Surrogate-model predictions

ML-estimated r2SCAN+rVV10 predicts that NaScO<sub>2</sub>(10-14) grown on GaP(110) has a work of separation of 0.46 J/m².
ML-estimated r2SCAN+rVV10 predicts that the Fe2P-structured Pd<sub>2</sub>Si(0001)/Ni(001) interface (remark: this method has passed no lab check, and failed one on pairs that react) has a work of separation of 3.52 J/m².
ML-estimated r2SCAN+rVV10 gives Pd(110) grown on LaRhO<sub>3</sub>(001) (remark: this method failed a lab check: work of separation) a work of separation of 2.18 J/m².
ML-estimated r2SCAN+rVV10 gives Sn<sub>2</sub>S<sub>3</sub>(001) grown on BaSi<sub>2</sub>O<sub>5</sub>(100) a work of separation of 0.26 J/m².
ML-estimated r2SCAN+rVV10 gives SrSn<sub>2</sub>As<sub>2</sub>(0001) grown on cubic NbN(100) a work of separation of 0.78 J/m².
ML-estimated r2SCAN+rVV10 predicts that Li<sub>2</sub>CeP<sub>2</sub>(10-11) grown on SnO<sub>2</sub>(100) has a work of separation of 0.84 J/m².
ML-estimated r2SCAN+rVV10 predicts that Pd<sub>3</sub>Sn(100) grown on SrAs(10-10) (remark: this method failed a lab check: work of separation) has a work of separation of 2.31 J/m².
ML-estimated r2SCAN+rVV10 gives I4/mcm Co2B(101) on Pnma Ca3SiO(100) (remark: this method failed a lab check: work of separation) a work of separation of 1.86 J/m².
ML-estimated r2SCAN+rVV10 gives Nb(111) grown on TlI(001) (remark: this method failed a lab check: work of separation) a work of separation of 1.35 J/m².
ML-estimated r2SCAN+rVV10 gives Os(0001) grown on SiO<sub>2</sub>(101) (I-42d) (remark: this method failed a lab check: work of separation) a work of separation of 2.22 J/m².
ML-estimated r2SCAN+rVV10 predicts that TiO<sub>2</sub>(101) (P4<sub>2</sub>/mnm) grown on CaGa<sub>4</sub>O<sub>7</sub>(100) has a work of separation of 2.09 J/m².
ML-estimated r2SCAN+rVV10 predicts that TiRu(110) grown on trigonal SiO<sub>2</sub>(10-10) (remark: this method failed a lab check: work of separation) has a work of separation of 3.33 J/m².